Estimates for ideal, clean interfaces

According to ML-predicted r2SCAN+rVV10, Pnma Cr3C2(001) on P63/mcm Zr5Ge3(10-10) has a separation work of 4.2 J/m2. According to ML-predicted r2SCAN+rVV10, CoAl(100) [Pm-3m] deposited on V<sub>3</sub>B<sub>2</sub>(201) [P4/mbm] has a separation work of 5.79 J/m2. At the ML-predicted r2SCAN+rVV10 level, CaNb<sub>2</sub>O<sub>6</sub>(010) [Pbcn] deposited on MgTiO<sub>3</sub>(01-12) [R-3] shows a separation work of 1.78 J/m2. At the ML-predicted r2SCAN+rVV10 level, LaSn<sub>3</sub>(110) [Pm-3m] deposited on PrMg(110) [Pm-3m] shows a separation work of 1.87 J/m2. At the ML-predicted r2SCAN+rVV10 level, Sr(001) bonded to MgO(110) (remark: this method failed a lab check: a work of adhesion's change between two substrates) shows an ideal work of separation (W<sub>sep</sub>) of 1.46 J/m2. At the ML-predicted r2SCAN+rVV10 level, YNiBi(110) [F-43m] deposited on SmSF(001) [P4/nmm] shows a separation work of 1.24 J/m2. According to ML-predicted r2SCAN+rVV10, LuPd(110) [Pm-3m] deposited on SrPd<sub>5</sub>(0001) [P6/mmm] has a separation work of 4.01 J/m2. According to ML-predicted r2SCAN+rVV10, YP(100) [Fm-3m] deposited on TiGe<sub>2</sub>(111) [Fddd] has a separation work of 0.98 J/m2.